Au6MgZn5 in Cmmm by ML-DFT-r2SCAN => predicted energy gap including spin-orbit interaction 0.0 eV
Mg3NiPt13RhSc10 in Pmmm by ML-DFT-r2SCAN => predicted energy gap including spin-orbit interaction 0.0 eV
CaI2 in P-3m1 by ML-HSE06+D3 => predicted energy gap including spin-orbit interaction 4.2 eV
Br6Na2Sn in I4/m by ML-r²SCAN+rVV10 => predicted energy gap including spin-orbit interaction 2.1 eV
AgCdH6Rh in C2 by ML-DFT-HSE06 => predicted energy gap including spin-orbit interaction 2.1 eV
BaBe8As2P4 in Immm by ML-DFT-HSE06 => predicted energy gap including spin-orbit interaction 0.9 eV
ThZrTl4Sn6S12 in P-1 by ML-r²SCAN+rVV10 => predicted energy gap including spin-orbit interaction 0.5 eV
CoGaSe9Y4 in Aea2 by ML-DFT-HSE06 => predicted energy gap including spin-orbit interaction 1.7 eV